compound & symmetry & method & net spin moment [μ_B/atom] \\
\hline
Y$_{6}$Ga$_{2}$Al & Immm, no. 71 & ML-DFT-r2SCAN & 0.006 \\
LaMg3Al2Cd2Co6 & P3m1 & ML-DFT-r2SCAN & 0.268 \\